Compound; Space group; Method; Result
Co6IrPt; P4/mmm; ML-r2SCAN meta-GGA; ε_2^inter(2 eV) 25
EuTaO3; I4/mcm; ML-r2SCAN+U; single-crystal elastic constant C66 75 GPa
Ni2InP; Pmmn; ML-r2SCAN meta-GGA; Young's modulus 135 GPa
Sr2RhO3F; P4/nmm; ML-r2SCAN + SOC; VB spin-splitting coefficient α 0.000 eV Å